Machine-learning estimates, not calculations

## I-4 Zr3Te(100) on I41/a BaMoO4(001)
estimated r2SCAN+rVV10 results
remark: this method failed a lab check: work of separation
interfacial work of separation: 1.9 J/m²

## I-4 Zr3Te(110) on Pm-3m HoTl(100)
estimated r2SCAN+rVV10 results
interfacial work of separation: 3.01 J/m²

## MgMoN₂(101̄2) covered by LiZn(100)
estimated r2SCAN+rVV10 results
remark: this method failed a lab check: work of separation
interfacial work of separation: 2.23 J/m²

## Mo(100) covered by W₂C(111)
estimated r2SCAN+rVV10 results
interfacial work of separation: 5.66 J/m²

## MgB₂(101̄1) covered by RuAl(100)
estimated r2SCAN+rVV10 results
interfacial work of separation: 5.02 J/m²

## Ni(111) on NiSi(210) (MnP structure)
estimated r2SCAN+rVV10 results
remark: this method has passed no lab check, and failed one on pairs that react
interfacial work of separation: 3.79 J/m²

## NbAu₂(101̄1) covered by V₃S(100)
estimated r2SCAN+rVV10 results
interfacial work of separation: 3.45 J/m²

## YCuO₂(112̄0) covered by Nb₄AlC₃(0001)
estimated r2SCAN+rVV10 results
remark: this method failed a lab check: work of separation
interfacial work of separation: 1.82 J/m²

## Ca₄Bi₂O(001) covered by LaSe(100)
estimated r2SCAN+rVV10 results
remark: this method failed a lab check: work of separation
interfacial work of separation: 0.55 J/m²

## Mo₃Si(110) covered by Nb₃S₄(101̄0)
estimated r2SCAN+rVV10 results
interfacial work of separation: 2.62 J/m²

## Rb₂PtCl₆(110) covered by Tc(101̄0)
estimated r2SCAN+rVV10 results
remark: this method failed a lab check: work of separation
interfacial work of separation: 1.1 J/m²

## MgO(001) (rock salt type) with a Ga(010) overlayer
estimated r2SCAN+rVV10 results
remark: this method failed a lab check: a work of adhesion's change between two substrates
interfacial work of separation: 0.42 J/m²

## Au(111) covered by TiAl(101)
estimated r2SCAN+rVV10 results
interfacial work of separation: 3.55 J/m²

## Pbcn W2C(010) on Fm-3m Ni(111)
estimated r2SCAN+rVV10 results
interfacial work of separation: 4.63 J/m²

## NbB₂(101̄1) covered by PdHg(101)
estimated r2SCAN+rVV10 results
interfacial work of separation: 2.17 J/m²

## Rb₂PtS₂(011) covered by TiSi(001)
estimated r2SCAN+rVV10 results
remark: this method failed a lab check: work of separation
interfacial work of separation: 0.69 J/m²